Properties predicted by machine learning for real and hypothetical materials (not first-principles results)

Calculations on Zr2MgO5 [Cmcm] with ML-r²SCAN yield an estimated Eg of 5.03 eV.
Calculations on cubic mercurous iodide (HgI) [Fm-3m] with ML-r2SCAN+rVV10 yield an estimated Eg of 0.91 eV.
With ML-r²SCAN, we obtain for Ca2Ag3Al4Sn [P-4m2] an estimated Eg of 0.00 eV.
With ML-r²SCAN, we obtain for TaAl7Zn4CuRh [P-6m2] an estimated Eg of 0.00 eV.